Estimates from a network trained on simulations for possibly hypothetical materials (not calculations)

With ML-r2SCAN+rVV10 with HSE06 band edges, we obtain for monolayer ZrNCl on WSi2(110) (remark: this method failed a lab check) a Schottky barrier Φn of 0.1 eV. With an ML model of a learned potential, we obtain for glassy Se0.53As0.24Sb0.23 a density of 4.8 g/cm³. Calculations on amorphous SiO2/HfO2 with a mixed-oxide dipole layer (75% Sc, 25% Sr) with ML-DFT-r2SCAN (remark: a learned potential made the glass; this method failed a lab check; the HfO2 is largely crystalline) yield a Vth shift of -0.45 V. Calculations on Pt2Ge [P6_3/mmc] with ML-DFT-r2SCAN yield a plasma frequency of 5.7 eV. Calculations on the interface between CuS2 and c-BN (001) with ML-r2SCAN with HSE06 band edges (remark: this method failed a lab check) yield a Schottky barrier Φn of 3.4 eV. With ML-r2SCAN+rVV10, we obtain for tetragonal Ti4O5 (100) deposited on cubic NaCl (100) (remark: this method failed a lab check) a W_sep of 0.5 J m-2. With ML-r2SCAN+rVV10, we obtain for Cu3Au (111) in contact with corundum-structured Ga2O3 (0001) (remark: this method failed a lab check) a W_sep of 1.2 J m-2. With ML-DFT-r2SCAN, we obtain for AmB8I3O10 [R3c] an electron effective mass of 4 m_e.